Machine-learning estimates for real and hypothetical materials.

[ML-r²SCAN+rVV10] double-layer Cd2PSe2 (remark: this method failed a lab check): work of separation = 0.310 J/m²
[ML-DFT-HSE06] Mo2Ni5NbPO14 in C2/m, no. 12: predicted band gap = 1.73 eV
[ML-r²SCAN+rVV10] TlCs3Br4 in Im-3m, no. 229, (111)-oriented surface: surface energy = 0.24 J/m²
[ML-DFT-HSE06] LiKSe2O7 in P-1, no. 2: predicted band gap = 5.48 eV
[ML-r²SCAN+rVV10] MoSi-terminated Mo5Si3(110) with a Tl(0001) overlayer (remark: this method failed a lab check): work of separation = 1.76 J/m²
[ML-r²SCAN+rVV10] tungsten carbide-structured TaN(10−10) with a Rh(001) overlayer (remark: this method failed a lab check): work of separation = 3.29 J/m²
[ML-DFT-r2SCAN] LaSi/Ge(111): interface energy = -0.30 J/m²
[ML-DFT-HSE06] Be4K10O9 in P-1, no. 2: predicted band gap = 3.93 eV
[ML-r²SCAN+rVV10] PtCa in R-3m, no. 166: formation energy = -0.81 eV per atom
[ML-r²SCAN with hybrid band edges] Zr0.9La0.1O1.19N0.51/monolayer MoS2 (remark: a learned potential made the glass; this method failed a lab check): electron barrier = 1.84 eV
[ML-r²SCAN+rVV10] amorphous Si48Hf32Zr20 oxynitride with 59% N (remark: a learned potential made the glass): density = 5.88 g/cm³
[ML-r²SCAN with HSE06 band edges] Ga4ZnAs4S in R3m, no. 160, H at an interstitial site, in the growth that favours it most (remark: further charges may be stable): formation energy with Fermi level in mid gap = 1.97 eV